Approximate values from a learned model for materials that may not exist (not simulated directly).

BCaN3Sr2 in P4/mmm, #123, H interstitial defect, at the chemical potential limit most favorable to the defect by ML-r²SCAN with HSE06 band edges (remark: further charges may be stable) -> formation energy with Fermi level in mid gap 0.12 eV
Cu2S3Si in Cc, #9, H interstitial defect by an ML model of the study of a defect (r²SCAN+rVV10, against HSE06's band edges) (remark: further charges may be stable) -> defect's formation energy in mid-gap, under the growth that favours it 1.57 eV
LaN6Nb3 in R-3, #148, Nb-site In by an ML model of the study of a defect (r²SCAN, against HSE06's band edges) (remark: further charges may be stable) -> defect's formation energy in mid-gap, under the growth that favours it 2.68 eV
AlP2 in I4_122, #98, P-site Rh, at the chemical potential limit most favorable to the defect by ML-r²SCAN with HSE06 band edges (remark: further charges may be stable) -> formation energy with Fermi level in mid gap 2.69 eV
Ag2Se4SiZn in I-4, #82, Se-site F, at the chemical potential limit most favorable to the defect by ML-r²SCAN with HSE06 band edges (remark: further charges may be stable) -> formation energy with Fermi level in mid gap 1.41 eV
HfSnS3 in Pnma, Co on Hf's site by an ML model of the study of a defect (r²SCAN, against HSE06's band edges, with one trapped carrier's self-interaction removed) (remark: further charges may be stable) -> defect's formation energy in mid-gap, under the growth that favours it 1.22 eV
rock salt AlN, N-site Ge, at the chemical potential limit most favorable to the defect by ML-r²SCAN with HSE06 band edges (remark: further charges may be stable) -> formation energy with Fermi level in mid gap 8.08 eV
GeO8Y4 in Pnma, #62, O-site vacancy, at the chemical potential limit most favorable to the defect by ML-r²SCAN with HSE06 band edges (remark: further charges may be stable) -> formation energy with Fermi level in mid gap 1.64 eV